Properties predicted by machine learning for possibly hypothetical materials (not simulated directly)

With ML-HSE06 on a learned potential's paths, we obtain for V_O migration in RbNa2NbO4 (space group I-42m, No. 121) (ion charge: -2, path: the easiest) a migration barrier of 0.71 eV.
Calculations on V_S migration in CoSc2S4 (space group Fd-3m, No. 227) (ion charge: -2, path: the easiest) with ML-r²SCAN on a learned potential's paths yield a migration barrier of 1.32 eV.
Calculations on nitrogen hopping between interstitial positions in C9H13N3O4 (space group P-1, No. 2) (ion charge: 2, path: the easiest) with ML-r²SCAN on a learned potential's paths yield a migration barrier of 0.76 eV.
With ML-r²SCAN on a learned potential's paths, we obtain for Se migration by the vacancy mechanism in Sc2Se3 (space group Fddd) (charge: -2, path: the easiest) a migration barrier of 1.73 eV.
Calculations on Pt migration by the vacancy mechanism in LaTi5Sn35Ge7Pt24 (space group Pmm2) (path: the easiest) with ML-r²SCAN on a learned potential's paths yield a migration barrier of 2.02 eV.
With ML-r²SCAN on a learned potential's paths, we obtain for V_Tl migration in Tl2U2O7 (space group Imma, No. 74) (ion charge: 2, path: the easiest) a migration barrier of 0.93 eV.
Calculations on Vac_Sb migration in VSb4 (space group C2/c, No. 15) (path: the easiest) with ML-HSE06 on a learned potential's paths yield a migration barrier of 0.46 eV.
With ML-r²SCAN+rVV10 on a learned potential's paths, we obtain for V_Cs migration in Cs2CuSb (space group Cmcm, No. 63) (ion charge: 1, path: the easiest) a migration barrier of 0.23 eV.